formula	symmetry	system	functional	remark	trap level Et − Ev (0/−) [eV]
AgAlCd2Se4	I-42m	substitutional N impurity at the Se site (N_{Se})	ML-DD-RSH-CAM	further charges may be stable	0.66
Ag2GaAlS4	I-4	Co on Ga's site	ML-HSE06	further charges may be stable	0.55
Li5AlO4	Pbca	C on O's site	ML-r²SCAN with HSE06 band edges	further charges may be stable	4.42
CaMgS4Si	Pnma	H interstitial (H_{i})	ML-r²SCAN with HSE06 band edges	further charges may be stable	2.37
ZrGeO4	I41/a	Nb on Zr's site	ML-HSE06	further charges may be stable	5.47
BiFI2O2Pb2	P4/nmm	vacant F site (Va_{F})	ML-HSE06	further charges may be stable	2.33
Cu2MgS2Se2Sn	C2	substitutional Sb impurity at the Sn site (Sb_{Sn})	ML-r²SCAN with HSE06 band edges	further charges may be stable	1.09
Cd4Te3S	R3m	Li on Cd's site	ML-HSE06	further charges may be stable	0.05
Ga7Sb8Sc	F-43m	substitutional Lu impurity at the Sc site (Lu_{Sc})	ML-DD-RSH-CAM	further charges may be stable	1.28
MgO3Ti	R-3	substitutional Ga impurity at the Ti site (Ga_{Ti})	ML-HSE06	further charges may be stable	0.91
nordenskiöldine (B2CaO6Sn)	-	substitutional Be impurity at the B site (Be_{B})	ML-HSE06	further charges may be stable	1.37
Mg6SiO8	Fm-3m	interstitial O	ML-HSE06	further charges may be stable	4.63
O12W3Y2	Pbcn	native O interstitial (O_{i})	ML-r²SCAN with HSE06 band edges	further charges may be stable	3.35
BiCuO8W2	P-1	substitutional N impurity at the O site (N_{O})	ML-r²SCAN with HSE06 band edges	further charges may be stable	0.56
BCuO2	I-42d	H interstitial (H_{i})	ML-HSE06	further charges may be stable	2.06
C3Mg2	Pnnm	substitutional B impurity at the C site (B_{C})	ML-r²SCAN with HSE06 band edges	further charges may be stable	0.65
Ca2InNbO6	P21/c	V on Nb's site	ML-r²SCAN with HSE06 band edges	further charges may be stable	3.23
C3Sc4	I-43d	substitutional N impurity at the C site (N_{C})	ML-DD-RSH-CAM	further charges may be stable	0.97
F3La	Pnma	substitutional O impurity at the F site (O_{F})	ML-HSE06	further charges may be stable	4.07
CsN4TaW	P2_12_12	substitutional C impurity at the N site (C_{N})	ML-r²SCAN with HSE06 band edges	further charges may be stable	1.25
Nb2S9	P-1	O on S's site	ML-r²SCAN+rVV10 with HSE06 band edges	further charges may be stable	1.04
Bi2SrTi2	P-3m1	substitutional Ni impurity at the Bi site (Ni_{Bi})	ML-r²SCAN+rVV10 with HSE06 band edges	further charges may be stable	0.33
Mg2O5Y2	P-1	substitutional N impurity at the O site (N_{O})	ML-DD-RSH-CAM	further charges may be stable	3.42
KO3S2	Cc	substitutional N impurity at the O site (N_{O})	ML-r²SCAN with HSE06 band edges	further charges may be stable	2.24